Surrogate-model predictions

ferroelectric orthorhombic HfO₂, (Cu_Hf–Ta_Hf) defect complex by ML-estimated HSE (remark: shallow levels aren't counted) => transition level ε(7-/6-) measured from the VBM 5.88 eV
4H-SiC (P63mc), F on C's site next to In on C's site by ML-estimated HSE => binding energy (EF at midgap, energy cost of separating the pair) 1.98 eV
Si, (O_Si–Cuᵢ) defect complex by surrogate HSE => binding energy (O_Si⁰ + Cuᵢ⁺ → (O_Si-Cuᵢ)⁺, energy cost of separating the pair) 1.06 eV
AlN, (Cd_Al–Si_N) defect complex by surrogate HSE (remark: shallow levels aren't counted) => transition level ε(0/+) measured from the VBM 2.03 eV
wurtzite BeO, (F_O–In_Be) defect complex by estimated HSE => binding energy (F_O⁺ + In_Be⁻ → (F_O-In_Be)⁰, energy cost of separating the pair) 2.75 eV
h-BN (P63/mmc), Mo on B's site next to N on B's site by surrogate HSE => binding energy (Mo_B⁰ + N_B⁰ → (Mo_B-N_B)⁰, energy cost of separating the pair) 1.43 eV
wurtzite GaN (P63mc), Fe on Ga's site next to interstitial Ni by ML-estimated HSE => binding energy (Fe_Ga⁰ + Niᵢ⁺ → (Fe_Ga-Niᵢ)⁺, energy cost of separating the pair) 0.48 eV
corundum Al₂O₃ (R-3c), diffusion of interstitial Cd, charge state +2 by estimated HSE => migration barrier 2.14 eV
Ge, (V_Ge–Coᵢ) defect complex by ML-HSE => binding energy (neutral pair from neutral constituents, energy cost of separating the pair) 1.84 eV
CaF2 (Fm-3m), La on Ca's site next to Mn on Ca's site by ML-estimated HSE (remark: shallow levels aren't counted) => transition level ε(+/2+) measured down from the CBM 6.46 eV
HfZrO4 (Pc), Ge on Zr's site next to a vacancy of Hf, an ordered alloy by ML-estimated HSE (remark: shallow levels aren't counted) => transition level ε(2-/-) measured from the VBM 1.84 eV
zincblende ZnS (F-43m), diffusion of interstitial Ta, charge state +2 by surrogate HSE => migration barrier 1.3 eV